| Compound | Symmetry | System | Method | Result |
|---|---|---|---|---|
| AlZr2 | I4/mmm | (110)-oriented surface | ML-r2SCAN+rVV10 | work function 4.06 eV |
| ScFe3O6 | C2/c | - | ML-r2SCAN+U | hole mass 2.83 m_e |